Surrogate-model predictions for possibly hypothetical materials:

When amorphous Al24Sn76 is calculated with ML-r2SCAN with HSE06's shift (remark: a learned potential made the glass; this method failed a lab check), the estimated Tauc bandgap E_g is 0.8 eV. When a-Te0.39Se0.38As0.23 is calculated with ML-r2SCAN with HSE06's shift (remark: a learned potential made the glass; this method failed a lab check), the estimated Tauc bandgap E_g is 0.9 eV. We ran ML-r2SCAN with HSE06's shift on a-Mg0.55Ti0.32Bi0.13O1.38 (remark: a learned potential made the glass; this method failed a lab check) and found that its estimated Tauc bandgap E_g is 4.1 eV. We ran ML-r2SCAN with HSE06's shift on amorphous aluminum indium phosphorus oxynitride (Al0.51In0.41P0.08O0.807N0.516) (remark: a learned potential made the glass; this method failed a lab check) and found that its estimated Tauc bandgap E_g is 2.8 eV. When amorphous Al59Pb19Zr11Ge11 oxide is calculated with ML-r2SCAN with HSE06's shift (remark: a learned potential made the glass; this method failed a lab check), the estimated Tauc bandgap E_g is 4.4 eV. When a-Zr0.67La0.33O1.83 is calculated with ML-r2SCAN with HSE06's shift (remark: a learned potential made the glass; this method failed a lab check), the estimated Tauc bandgap E_g is 5.2 eV. We ran ML-r2SCAN with HSE06's shift on amorphous Ge35Si17Se48 (remark: a learned potential made the glass; this method failed a lab check) and found that its estimated Tauc bandgap E_g is 1.0 eV. When amorphous Al61Sr25Si14 oxide is calculated with ML-r2SCAN with HSE06's shift (remark: a learned potential made the glass; this method failed a lab check), the estimated Tauc bandgap E_g is 5.6 eV. We ran ML-r2SCAN with HSE06's shift on amorphous Sb18Ge4Se69Te9 (remark: a learned potential made the glass; this method failed a lab check) and found that its estimated Tauc bandgap E_g is 1.1 eV. We ran ML-r2SCAN with HSE06's shift on amorphous Si43Al29Zr15Ti13 oxynitride with 18% N (remark: a learned potential made the glass; this method failed a lab check) and found that its estimated Tauc bandgap E_g is 3.9 eV. When amorphous La59W41 oxide is calculated with ML-r2SCAN with HSE06's shift (remark: a learned potential made the glass; this method failed a lab check), the estimated Tauc bandgap E_g is 4.5 eV. When amorphous As26Ge20P6Te48 is calculated with ML-r2SCAN with HSE06's shift (remark: a learned potential made the glass; this method failed a lab check), the estimated Tauc bandgap E_g is 0.6 eV. We ran ML-r2SCAN with HSE06's shift on a-B0.42Ti0.3Ta0.28O1.93 (remark: a learned potential made the glass; this method failed a lab check) and found that its estimated Tauc bandgap E_g is 4.4 eV. We ran ML-r2SCAN with HSE06's shift on a-Hf0.78Nb0.22O2.11 (remark: a learned potential made the glass; this method failed a lab check) and found that its estimated Tauc bandgap E_g is 4.4 eV. We ran ML-r2SCAN with HSE06's shift on amorphous Si52Al34B14 oxynitride with 15% N (remark: a learned potential made the glass; this method failed a lab check) and found that its estimated Tauc bandgap E_g is 6.0 eV. When amorphous Mo65Nb19La16 oxide is calculated with ML-r2SCAN with HSE06's shift (remark: a learned potential made the glass; this method failed a lab check), the estimated Tauc bandgap E_g is 4.1 eV. We ran ML-r2SCAN with HSE06's shift on amorphous Sn20Te55S25 (remark: a learned potential made the glass; this method failed a lab check) and found that its estimated Tauc bandgap E_g is 0.5 eV. When amorphous silicon germanium oxynitride (Si0.95Ge0.05O0.58N0.947) is calculated with ML-r2SCAN with HSE06's shift (remark: a learned potential made the glass; this method failed a lab check), the estimated Tauc bandgap E_g is 4.7 eV. We ran ML-r2SCAN with HSE06's shift on a-Te0.92Ag0.08 (remark: a learned potential made the glass; this method failed a lab check) and found that its estimated Tauc bandgap E_g is 0.3 eV. When amorphous Al60Hf23Si17 oxynitride with 40% N is calculated with ML-r2SCAN with HSE06's shift (remark: a learned potential made the glass; this method failed a lab check), the estimated Tauc bandgap E_g is 4.3 eV. We ran ML-r2SCAN with HSE06's shift on amorphous Ti48Al29Si23 oxynitride with 25% N (remark: a learned potential made the glass; this method failed a lab check) and found that its estimated Tauc bandgap E_g is 3.6 eV. When a-Se0.49S0.26In0.25 is calculated with ML-r2SCAN with HSE06's shift (remark: a learned potential made the glass; this method failed a lab check), the estimated Tauc bandgap E_g is 1.5 eV. When a-Se0.46Si0.44Te0.1 is calculated with ML-r2SCAN with HSE06's shift (remark: a learned potential made the glass; this method failed a lab check), the estimated Tauc bandgap E_g is 2.0 eV. We ran ML-r2SCAN with HSE06's shift on amorphous hafnium tungsten oxynitride (Hf0.69W0.31O0.969N0.894) (remark: a learned potential made the glass; this method failed a lab check) and found that its estimated Tauc bandgap E_g is 3.0 eV.